Crystal  Space group  Theory  ion-clamped dielectric constant
orthorhombic BiKO3  Pccn  ML-r2SCANh  3.95